# Predictions of a model fitted to DFT for materials that may not exist (not simulated directly)

1. AlN(10$\bar{1}$0) with a NiAs$_2$ overlayer: ML-r2SCAN with HSE06 band edges (remark: this method failed a lab check) electron barrier 2.69 eV
2. diamond(001) with a Pd$_5$B$_2$ overlayer: ML-r2SCAN with HSE06 band edges (remark: this method failed a lab check) electron barrier 4.42 eV
3. Si(110) with a NbO overlayer, with interfacial Ba: ML-r2SCAN with HSE06 band edges (remark: this method failed a lab check) electron barrier 0.42 eV
4. H-terminated diamond(110) with a MgRh overlayer: ML-r2SCAN with HSE06 band edges (remark: this method failed a lab check) electron barrier 4.78 eV
5. YGa2 on CdTe(001): ML-r2SCAN with HSE06 band edges (remark: this method failed a lab check) electron barrier 0.25 eV
6. AlSb(110) with an AuSn overlayer: ML-r2SCAN with HSE06 band edges (remark: this method failed a lab check) electron barrier 1.04 eV
7. PdCoO2 on CdTe(001): ML-r2SCAN with HSE06 band edges (remark: this method failed a lab check) electron barrier 0.62 eV
8. 4H-SiC(0001) with a PdBi$_2$ overlayer: ML-r2SCAN with HSE06 band edges (remark: this method failed a lab check) electron barrier 1.44 eV
9. InGaP$_2$(001) with a Pt$_2$Te$_3$ overlayer: ML-r2SCAN with HSE06 band edges (remark: this method failed a lab check) electron barrier 1.14 eV
10. Gd3Si5 on AlN(10-10): ML-r2SCAN with HSE06 band edges (remark: this method failed a lab check; 4f levels left out) electron barrier 2.40 eV
11. diamond(110) with a PtBi$_2$ overlayer: ML-r2SCAN with HSE06 band edges (remark: this method failed a lab check) electron barrier 4.01 eV
12. AlN(000$\bar{1}$) with a Ca$_5$Sb$_3$ overlayer: ML-r2SCAN with HSE06 band edges (remark: this method failed a lab check) electron barrier 2.59 eV
13. Si(001) with a ZrAs overlayer: ML-r2SCAN with HSE06 band edges (remark: this method failed a lab check) electron barrier 0.26 eV
14. CoSn2 on InP(001): ML-r2SCAN with HSE06 band edges (remark: this method failed a lab check) electron barrier 0.38 eV
15. N-terminated diamond(001) with a HfPd$_3$ overlayer: ML-r2SCAN with HSE06 band edges (remark: this method failed a lab check) electron barrier 3.36 eV
16. GaN(000$\bar{1}$) with a TiPdGe overlayer: ML-r2SCAN with HSE06 band edges (remark: this method failed a lab check) electron barrier 0.79 eV
17. Ga$_2$AsSb(110) with a MgCu$_2$ overlayer: ML-r2SCAN with HSE06 band edges (remark: this method failed a lab check) electron barrier 0.08 eV
18. CdSe(0001) with a Mg$_2$Cu overlayer: ML-r2SCAN with HSE06 band edges (remark: this method failed a lab check) electron barrier -0.44 eV
19. LaS on AlN(0001): ML-r2SCAN with HSE06 band edges (remark: this method failed a lab check) electron barrier 0.81 eV
20. CdZnTe$_2$(001) with a VGe$_2$ overlayer: ML-r2SCAN with HSE06 band edges (remark: this method failed a lab check) electron barrier 0.71 eV
21. β-Ga$_2$O$_3$(001) with a Ti$_2$AlN overlayer: ML-r2SCAN with HSE06 band edges (remark: this method failed a lab check) electron barrier -0.21 eV
22. F-terminated diamond(001) with an AuSb$_2$ overlayer: ML-r2SCAN with HSE06 band edges (remark: this method failed a lab check) electron barrier 1.49 eV
23. 4H-SiC(0001) with a Mo$_3$Si overlayer: ML-r2SCAN with HSE06 band edges (remark: this method failed a lab check) electron barrier 1.18 eV
24. InAs(001) with an YTe overlayer: ML-r2SCAN with HSE06 band edges (remark: this method failed a lab check) electron barrier -0.60 eV
25. InP(001) with a CaGe$_2$ overlayer: ML-r2SCAN with HSE06 band edges (remark: this method failed a lab check) electron barrier 0.02 eV
26. ZrAl3 on AlGaN2(000-1): ML-r2SCAN with HSE06 band edges (remark: this method failed a lab check) electron barrier 1.47 eV
27. 6H-SiC(0001) with an YPt$_2$ overlayer: ML-r2SCAN with HSE06 band edges (remark: this method failed a lab check) electron barrier 1.42 eV
28. AlN(0001) with a MoB overlayer: ML-r2SCAN with HSE06 band edges (remark: this method failed a lab check) electron barrier 2.79 eV
29. YPb3 on α-Ga2O3(0001): ML-r2SCAN with HSE06 band edges (remark: this method failed a lab check) electron barrier 0.43 eV
30. Pt2Ga3 on AlN(10-10): ML-r2SCAN with HSE06 band edges (remark: this method failed a lab check) electron barrier 2.95 eV
31. CdSe(0001) with a Ti$_2$AlN overlayer: ML-r2SCAN with HSE06 band edges (remark: this method failed a lab check) electron barrier -0.48 eV
32. GaN(000$\bar{1}$) with a PdSi overlayer: ML-r2SCAN with HSE06 band edges (remark: this method failed a lab check) electron barrier 0.78 eV